Estimates for ideal, clean interfaces

Task: estimate the ML-predicted r²SCAN+rVV10 result for Fm-3m PrN(100) on Pmc21 ScAlN2(010) [wurtzite (10-10)].
Answer: work of separation 1.38 J m⁻²